Machine-learning estimates, not calculations

crystal & space group & system & theory & result \\
\hline
C & Fd-3m & interstitial Cr with charge +2, diamond-cubic & ML-predicted HSE06 & migration energy 2.53 eV \\
ZnS & - & F on the S site paired with a S vacancy in the +1 charge state, zinc-blende & surrogate r2SCAN & diffusion barrier 2.57 eV \\